Compound; Space group; Case; Method; Remark; Result
orthorhombic Mg₂CdSeS₂; Cmc2₁, orthorhombic; F(Se); an ML model of the study of a defect (r2SCAN+rVV10, against HSE06's band edges); further charges may be stable; defect's formation energy in mid-gap, under the growth that favours it 1.11 eV
tetragonal Cu₂MgAl₃PS₅; P4̄, tetragonal; Mg(Cu), in the growth that favours it most; ML-r2SCAN+rVV10 with HSE06 band edges; further charges may be stable; formation energy with Fermi level in mid gap 0.58 eV